Estimated by a model fitted to DFT

Task: estimate the surrogate r²SCAN+rVV10 result for PtCoO2(0001) (R-3m) on tungsten(100) (Im-3m).
Answer: work per unit area to separate the interface into two free surfaces 7.06 J/m²